formula	space group	functional	remark	estimated band gap E_g [eV]
Ti4PtGa	I422	ML-r2SCAN meta-GGA	-	0.00
trigonal PrNdMo2ClO8F	P-3m1	ML-r2SCAN meta-GGA	4f levels left out	3.45
rhombohedral Ni4Sb3Se5	R3	ML-r2SCAN meta-GGA	-	0.00
rhombohedral Ni3SiSb2(PO4)6	R3	ML-r²SCAN+U	-	1.47